1. Ca2PdO3 (Immm), (001) surface: ML-r²SCAN ionization energy 3.38 eV
2. Sr₂Bi₂NiTi₃S₁₂(101) (C2): ML-r²SCAN ionization energy 5.62 eV
3. NaCu₃Ti₄O₁₂(103) (P1̄): ML-r²SCAN ionization energy 6.19 eV
4. Mg₄Ge₃Se₁₀(100) (Pbca): ML-r²SCAN ionization energy 6.01 eV
5. MgZnS₂(110) (I4̄2d): ML-r²SCAN ionization energy 6.58 eV
6. InY₃Te₆(301̄) (P2₁/m): ML-r²SCAN+rVV10 ionization energy 5.34 eV
7. Ca₂CuUS₅(210) (P4₂/nmc): ML-r²SCAN ionization energy 4.78 eV
8. RbTaAs2 (I-42d), (100) surface: ML-r²SCAN ionization energy 3.91 eV
9. Ca4SnO5 (C2/m), (31-1) surface: ML-r²SCAN ionization energy 3.31 eV
10. Rb2LiPO4 (Cmc21), (010) surface: ML-r²SCAN+rVV10 ionization energy 3.97 eV
11. CdO(110) (I4₁md): ML-r²SCAN ionization energy 5.39 eV
12. SrCN₂(110) (I4̄2d): ML-r²SCAN ionization energy 4.61 eV
13. MgO(010) (C2/c): ML-r²SCAN+U+rVV10 ionization energy 5.30 eV
14. VO(NbO₄) (P2₁/c), (001) face: ML-r²SCAN+rVV10 ionization energy 8.68 eV
15. CTiSiO₆(110) (P4₂nm): ML-r²SCAN+U ionization energy 7.94 eV
16. KVP₂S₇(100) (C2): ML-r²SCAN ionization energy 5.51 eV
17. AuIn₃O₆(110) (P1̄): ML-r²SCAN ionization energy 6.61 eV
18. CuGa₂Al₂Sb₃Te₂(001) (I4̄m2): ML-r²SCAN ionization energy 5.15 eV
19. BaCa(CO3)2 (P321), (01-12) surface: ML-r²SCAN ionization energy 5.73 eV
20. BaGa₇SbAs₇(010) (Ama2): ML-r²SCAN ionization energy 4.32 eV
21. ScVO₃(011̄2) (R3̄): ML-r²SCAN ionization energy 3.47 eV
22. FeGeTe₃(101̄1) (R3̄): ML-r²SCAN+rVV10 ionization energy 5.08 eV
23. RbKLi₂O₂(111) (Pcca): ML-r²SCAN+rVV10 ionization energy 2.18 eV
24. C₁₃H₁₈N₄S(101) (P1̄): ML-r²SCAN+D4 ionization energy 5.19 eV
25. La2AlP3 (Cmc21), (111) surface: ML-r²SCAN ionization energy 4.19 eV
26. AgCrHfS₄(113̄) (P2/m): ML-r²SCAN+rVV10 ionization energy 5.81 eV
27. Mg₃SbP(102̄) (P2₁/m): ML-r²SCAN+rVV10 ionization energy 4.22 eV
28. Ra2TeSe (Fd-3m), (100) surface: ML-r²SCAN+rVV10 ionization energy 4.37 eV
29. BaBrF₅(001) (P2₁/m): ML-r²SCAN ionization energy 7.85 eV
30. Ba2NiIrO6 (Fm-3m), (100) surface: ML-r²SCAN ionization energy 3.42 eV
31. NaSmO₂(100) (I4₁/amd): ML-r²SCAN (remark: 4f levels left out) ionization energy 4.27 eV
32. Be₂Ge₂C₃(001) (P4₂/nmc): ML-r²SCAN ionization energy 3.99 eV